Estimated by a model fitted to DFT

Formula; Symmetry; Case; Method; Remark; Result
β-Si3N4; -; nearest-neighbor pair of substitutional Ti on the Si sublattice and substitutional Sn on the Si sublattice; ML-HSE06; shallow levels aren't counted; transition level above valence band (-1/-2) 4.51 eV
cubic GaP; -; complex of a Cu interstitial and interstitial N; ML-HSE06; shallow levels aren't counted; +1/0 level relative to the VBM 0.45 eV
monoclinic ZrO2; -; Si at a site normally held by Zr immediately neighbouring one In atom in place of a host Zr atom; estimated HSE06; shallow levels aren't counted; ε(+2/+1) above the valence band maximum 0.3 eV
4H-SiC; -; In on C's site next to interstitial C; surrogate HSE06; shallow levels aren't counted; E(+2/+1) − E_VBM 0.84 eV
diamond cubic Si; Fd-3m; Ag on Si's site next to interstitial Li; ML-predicted HSE06; shallow levels aren't counted; (+1/0) level measured from the valence band maximum 0.36 eV
crystalline InGaZnO4, with Ga and Zn ordered in rows; -; N substituting for O in the first coordination shell of Mg at a site normally held by Ga; surrogate HSE06; shallow levels aren't counted; -1/-2 charge-state transition energy above the VBM 2.78 eV
diamond; -; Au_C-Cd_C complex; ML-predicted HSE06; shallow levels aren't counted; ε(+1/0) − E_V 0.9 eV
β-Ga2O3; -; P_Ga-Zn_Ga complex; ML-estimated HSE06; shallow levels aren't counted; transition level above valence band (+2/+1) 0.39 eV
α-Al2O3; -; nearest-neighbour configuration of P at a site normally held by O and one Li atom in an interstitial position; estimated HSE06; shallow levels aren't counted; +2/+1 level relative to the VBM 2.42 eV
baddeleyite-type HfO2; -; complex of beryllium replacing a hafnium atom and niobium in place of one hafnium atom; ML-estimated HSE06; shallow levels aren't counted; -2/-3 level, VBM-referenced 4.96 eV
sinoite (Si2N2O); -; single H interstitial paired with Mo occupying one Si site at nearest-neighbour distance; ML-HSE06; shallow levels aren't counted; thermodynamic +1/0 level above the valence band 3.39 eV
Hf0.5Zr0.5O2 in hafnia's polar orthorhombic form, with Hf and Zr in alternate (001) planes; -; Al substituting for Hf paired with an As_O substitution; estimated HSE06; shallow levels aren't counted; +2/0 thermodynamic level (from VBM) 2.69 eV
hexagonal La2O3; -; nearest-neighbour pair of one Zr atom in place of a host La atom and substitutional Ta on the La site; ML-predicted HSE06; shallow levels aren't counted; (+3/+1) level measured from the valence band maximum 4.38 eV
wurtzite AlN; -; single Ti atom replacing Al and Mn at a site normally held by Al side by side; ML-predicted HSE06; shallow levels aren't counted; transition level above valence band (-1/-2) 5.53 eV
bulk 2H-MoS2; -; Mg on Mo's site next to W on Mo's site; ML-predicted HSE06; shallow levels aren't counted; energy of the 0/-1 transition above the valence band top 0.25 eV
CaF2; Fm-3m; complex of In at a Ca site and an extra, interstitial F atom; ML-predicted HSE06; shallow levels aren't counted; +1/0 thermodynamic level (from VBM) 1.32 eV